Calculated results with some random noise added

Formula	Space group	Case	Method	Remark	Result
zinc-blende SiGe	F-43m	Ge vacancy next to a vacancy on the Ge sublattice, an ordered alloy	approximate HSE06	v_Ge–v_Ge(0) can rearrange into a lower defect; v_Ge–v_Ge(-1) can rearrange into a lower defect	transition level for 0/-1 relative to the VBM 0.06 eV
4H-SiC	P63mc	first-neighbour pair formed by an interstitial O atom and the N interstitial	approximate HSE06	N_i–O_i can rearrange into a lower defect; the host may rearrange around N_i–O_i(+1); N_i can rearrange into a lower defect	binding energy of the pair in charge state +1 2.17 eV
α-quartz SiO2	-	Mg substituting for Si immediately neighbouring Sn occupying one Si site	approximate HSE06	the host may rearrange around Mg_Si–Sn_Si(0); the host may rearrange around Mg_Si(0)	binding energy of the neutral pair 2 eV
rutile GeO2	P42/mnm	vacancy on the Ge sublattice directly beside Sb occupying one Ge site	approximate HSE06	v_Ge(-4) may not be converged; v_Ge can rearrange into a lower defect	binding energy of the complex formed via Sb_Ge(+1) + v_Ge(-4) → Sb_Ge–v_Ge(-3) 1.8 eV
garnet Y3Al5O12	-	mobile interstitial Fe with charge +3, unpaired electrons: 5	approximate r2SCAN	-	migration energy (in all three dimensions) 0.37 eV
bromellite (BeO)	-	Li on Be's site next to Li on Be's site	approximate HSE06	-	+1/0 ionization level above the VBM -0.1 eV
2H-WS2	P63/mmc	complex of Mo in place of one W atom and the W vacancy	approximate HSE06	-	energy gain upon Mo_W(0) + v_W(-2) → Mo_W–v_W(-2) -0.11 eV
monoclinic Ga2O3	-	single Zn atom replacing Ga paired with C substituting for O at nearest-neighbour distance	approximate HSE06	-	binding energy (positive if they attract) (C_O(0) + Zn_Ga(-1) → C_O–Zn_Ga(-1)) -0.34 eV